{"compound": "Ba6Ga2S8(NH2)F", "space_group": "C2", "system": "(100) surface", "method": "ML-DFT (r2SCAN)", "specific surface energy [J/m2]": 0.5}
{"compound": "W2TeSe3", "space_group": "P3m1", "system": "(11-20) surface", "method": "ML-r2SCAN+rVV10", "specific surface energy [J/m2]": 1.5}
{"compound": "Na11Zn24Si36", "space_group": "P-31m", "system": "(10-11) surface", "method": "ML-DFT (r2SCAN)", "specific surface energy [J/m2]": 0.8}
{"compound": "Ca6Sb3O2", "space_group": "I4/mmm", "system": "(001) surface", "method": "ML-r2SCAN+rVV10", "specific surface energy [J/m2]": 0.5}
{"compound": "BaSr2Ca2Ge2N6", "space_group": "C2/m", "system": "(11-2) surface", "method": "ML-DFT (r2SCAN)", "specific surface energy [J/m2]": 0.8}
{"compound": "TiVRh2", "space_group": "Fm-3m", "system": "(110) surface", "method": "ML-DFT (r2SCAN)", "specific surface energy [J/m2]": 1.9}
{"compound": "Li2LaGaTe4", "space_group": "I-42m", "system": "(103) surface", "method": "ML-DFT (r2SCAN)", "specific surface energy [J/m2]": 0.4}
{"compound": "SbTeAt", "space_group": "Pnma", "system": "(201) surface", "method": "ML-r2SCAN+rVV10", "specific surface energy [J/m2]": 0.2}
{"compound": "HfBr4", "space_group": "P2/c", "system": "(010) surface", "method": "ML-r2SCAN+rVV10", "specific surface energy [J/m2]": 0.1}
{"compound": "Ba4LaInBi2S10", "space_group": "P-1", "system": "(100) surface", "method": "ML-r2SCAN+rVV10", "specific surface energy [J/m2]": 0.6}
{"compound": "YGeBi", "space_group": "Cmcm", "system": "(010) surface", "method": "ML-r2SCAN+rVV10", "specific surface energy [J/m2]": 0.7}
{"compound": "SmPd2Ge2", "space_group": "P4/nmm", "system": "(100) surface", "method": "ML-DFT (r2SCAN)", "specific surface energy [J/m2]": 1.2}
{"compound": "Nb2Ni3Ge4", "space_group": "P21/c", "system": "(11-1) surface", "method": "ML-DFT (r2SCAN)", "specific surface energy [J/m2]": 1.5}
{"compound": "Er2BiO2", "space_group": "I4/mmm", "system": "(105) surface", "method": "ML-r2SCAN+rVV10", "specific surface energy [J/m2]": 1.2}
{"compound": "BaPtV2O8", "space_group": "C2/m", "system": "(001) surface", "method": "ML-DFT (r2SCAN)", "specific surface energy [J/m2]": 0.7}
{"compound": "Rb2InAlGe4", "space_group": "P21", "system": "(100) surface", "method": "ML-DFT (r2SCAN)", "specific surface energy [J/m2]": 0.4}